At the ML-r²SCAN level, Er₂Zn₅P in Cmcm shows a 633 nm reflectance of 54.0 %.

At the ML-HSE06 + spin-orbit coupling level, the Si₁₋ₓSnₓ (x = 0.03125)–Si₁₋ₓGeₓ (x = 0.34375) heterointerface on Si₀.₆₂₅Ge₀.₃₇₅(001) shows an estimated band gap E_g of the second layer of 0.98 eV.

According to ML-r²SCAN, MgZnAl4 in Pmmm has an interband ε_2 averaged over 800–2500 nm of 56.4.

At the ML-r²SCAN shifted to the HSE06 gap level, Li₃As₄O₁₂ in P1̄ shows an estimated absorption onset relative to the band gap of 0.110 eV.

At the ML-r²SCAN+rVV10 with HSE06 band edges level, a Li-for-Sr substitution in SrAg₂S₂ in I4₁/amd (remark: further charges may be stable) shows a (0/-1) CTL below the CBM of 2.63 eV.

At the ML-r²SCAN shifted to the HSE06 gap level, Ruddlesden–Popper K₂La₂Ti₃O₁₀ shows a real part of the refractive index at 589 nm with the electric field perpendicular to c of 2.12.

At the ML-r²SCAN level, Lu₄Ga₂S in C2/m shows an unscreened Drude plasma frequency ħω_p of 2.80 eV.

At the ML-r²SCAN level, a neutral Au vacancy in AuCuIn2S4 in I-4 (Au-rich) shows an energy of formation with atoms fixed at their unrelaxed positions of 0.71 eV.

According to ML-r²SCAN, LaPtSiN in P4/nmm has a solar absorptivity of the opaque material of 59.0 %.

According to ML-r²SCAN+rVV10, MoS₃ in P2₁/m has a phonon free energy F_ph(200 K) of 36.2 meV per atom.

According to ML-r²SCAN+rVV10, Ba2SrTe3 in P-3m1 has a Debye temperature from the first moment of the phonon density of states of 166 K.

According to ML-r²SCAN, Sr₆TiAl₅GaAg₇ in Pnma has a solar absorptivity of the opaque material of 39.9 %.